AuK$_5$O$_2$Se (P4/mmm, no. 123) by ML-r2SCAN+rVV10 shifted to the HSE06 gap => energy at which direct absorption first reaches 10 per micrometre 4.15 eV